Estimates from a network trained on simulations for materials that may not exist (not simulated directly)

ML-r2SCAN meta-GGA gives the neutral Nd vacancy (V_Nd) in Ba2Cu3NdRh2Zn2 (Cmmm) (Nd-rich regime) a formation energy of 3.22 eV. ML-r2SCAN+rVV10 with HSE06 band edges gives a N self-interstitial (N_i) in Lu4N2Se3 (C2/c) (remark: further charges may be stable) an ε(+/0) − Ev of 0.83 eV. ML-r2SCAN+rVV10 gives the orthorhombic Cu3Ge(100)/hexagonal WS2(0001) interface (remark: this method failed a lab check) a work of separation W_sep of 0.43 J m-2. ML-r2SCAN meta-GGA predicts that AlRu8S5Ti2 (P4/mmm) has a bulk modulus B0 of 173 GPa. ML-r2SCAN+U predicts that double perovskite Ca2FeO6Ta (300 K) has a kL (no isotope scattering) of 5.1 W/mK. ML-r2SCAN+rVV10 predicts that non-crystalline S22Ge7La44Se27 (remark: a learned potential made the glass) has a formation energy per atom of -1.88 eV atom⁻¹. ML-r2SCAN+rVV10 predicts that FrCuThS3 (Cmcm) has a directionally averaged lattice thermal conductivity κl at 300 K for a monoisotopic composition (Peierls–Boltzmann equation, r2SCAN) of 1.99 W/mK. ML-HSE06 hybrid DFT predicts that InGa3Sb4 (C2) has a predicted band gap of 0.69 eV.